RhVAgMg in Pmmm
functional: ML-r²SCAN
Im ε_inter at ħω = 1.5 eV: 30.3

rhombohedral Au3InSb3 (gold indium antimonide) in R-3
functional: ML-r²SCAN
Im ε_inter at ħω = 1.5 eV: 38.5

TaNi3V2 in P4/mmm
functional: ML-r²SCAN
Im ε_inter at ħω = 1.5 eV: 31.6

orthorhombic Ca-Ag-Au-Zn compound CaAgAuZn2 in Imm2
functional: ML-r²SCAN
Im ε_inter at ħω = 1.5 eV: 18.9

monoclinic Sr-La-Pd compound Sr3LaPd8 in P2/c
functional: ML-r²SCAN
Im ε_inter at ħω = 1.5 eV: 25.4

tetragonal Ca2LaSnS (calcium lanthanum tin sulfide) in P4/mmm
functional: ML-r²SCAN
Im ε_inter at ħω = 1.5 eV: 7.8

hexagonal Y-Sc-In-Ga compound Y8Sc4In3Ga in P-6
functional: ML-r²SCAN
Im ε_inter at ħω = 1.5 eV: 25.2

hexagonal Mn4InZnC2 (manganese indium zinc carbide) in P-6m2
functional: ML-r²SCAN
Im ε_inter at ħω = 1.5 eV: 26.7

tetragonal La-Cu-Zn-Al compound La2Cu3Zn4Al in P-4m2
functional: ML-r²SCAN
Im ε_inter at ħω = 1.5 eV: 19.2

Ti3VC4 in Pm-3m
functional: ML-r²SCAN
Im ε_inter at ħω = 1.5 eV: 15.2

hexagonal Al2C (aluminum carbide) in P6_3/mmc
functional: ML-r²SCAN
Im ε_inter at ħω = 1.5 eV: 10.3

tetragonal TaS (tantalum sulfide) in I4_1/acd
functional: ML-r²SCAN
Im ε_inter at ħω = 1.5 eV: 21.0

tetragonal Eu2Al4Sn2PtF in I4mm
functional: ML-r²SCAN
Im ε_inter at ħω = 1.5 eV: 16.3

ZrV2 in Cmcm
functional: ML-r²SCAN
Im ε_inter at ħω = 1.5 eV: 34.1

In2PdPt in Fm-3m
functional: ML-r²SCAN
Im ε_inter at ħω = 1.5 eV: 3.76

LaZnPt2 in P4/mmm
functional: ML-r²SCAN
Im ε_inter at ħω = 1.5 eV: 23.1